Surrogate-model predictions

Task: estimate the surrogate r2SCAN+rVV10 result for Pm-3n Nb3Pt(111) on I4/mcm Ir3Si(001).
Answer: interface separation energy 5.34 J/m^2

Task: estimate the surrogate r2SCAN+rVV10 result for the Rh(100)/LaCuO₃(11-20) interface.
Answer: interface separation energy 2.91 J/m^2

Q: What does surrogate r2SCAN+rVV10 give for the ZrRu(100)/SiC₂N₄(100) interface (remark: this method failed a lab check: work of separation)?
A: The interface separation energy is 2.52 J/m^2.

Task: estimate the surrogate r2SCAN+rVV10 result for the Nb₅Si₃(101)/Ti₃AlC(111) interface.
Answer: interface separation energy 4.51 J/m^2

Task: estimate the surrogate r2SCAN+rVV10 result for Fm-3m TaC(100) on Fm-3m NaCl(100) (remark: this method failed a lab check: work of separation).
Answer: interface separation energy 0.42 J/m^2

Task: estimate the surrogate r2SCAN+rVV10 result for P63/mmc Co(10-10) on Pm-3m UO3(110) (remark: this method failed a lab check: work of separation).
Answer: interface separation energy 1.88 J/m^2

Q: What does surrogate r2SCAN+rVV10 give for the SrAg₅(10-10)/Ca₂PI(0001) interface (remark: this method failed a lab check: work of separation)?
A: The interface separation energy is 0.38 J/m^2.

Task: estimate the surrogate r2SCAN+rVV10 result for the Ti₃AlC₂(0001)/Li(100) interface.
Answer: interface separation energy 1.82 J/m^2